Estimates from a network trained on simulations (not simulated directly).

We ran ML-r²SCAN+rVV10 on amorphous hafnium-germanium-arsenic-tellurium (27 at.% Hf, 18 at.% Ge, 4 at.% As and 51 at.% Te) (remark: a learned potential made the glass) and found that its energy of formation ΔEf is -0.47 eV atom⁻¹.

We ran ML-DFT-r2SCAN on the Pd₃Sn/Si (110) interface, with Mo segregation and found that its energy per unit interface area is 0.24 J m⁻².

We ran ML-r²SCANh on In₂Ti₃HfN₂ (space group P3m1, #156) and found that its ΔHf is -1.20 eV atom⁻¹.

When In0.125Ga0.875As/AlAs on In0.125Al0.875As(001) is calculated with ML-HSE06 + spin-orbit coupling (remark: this method failed a lab check), the hole barrier from the first layer into the second layer is 0.57 eV.

When a dilute Au dopant in zirconium (space group Fm3̄m, #225) is calculated with ML-DFT-r2SCAN, the solution energy relative to the elemental solute is -0.95 eV.

We ran ML-r²SCAN+rVV10 with HSE06 band edges on P63/mmc AgAlO2(10-10) on F-43m YNiSb(110) and found that its hole barrier from the film into the substrate is -2.33 eV.

When Ir₃MnTb₂ (space group R3̄m, #166) is calculated with ML-DFT-r2SCAN (remark: 4f levels left out), the estimated energy band gap is 0.00 eV.

When trigonal AlAsO₄ (011̄2)/trigonal GeO₂ (101̄1) is calculated with ML-r²SCAN+rVV10 (remark: this method failed a lab check), the work of separation is 2.13 J m⁻².